crystal; symmetry; system; method; formation energy [eV]
La2AlTe; Cmcm; neutral Al vacancy, Al-rich; ML-DFT (r2SCAN); 2.0
ordered ZnTe0.25Se0.75; Pmm2, #25; neutral missing Zn atom (V_Zn), zinc chemical potential at its upper limit; ML-r²SCAN+rVV10; 2.7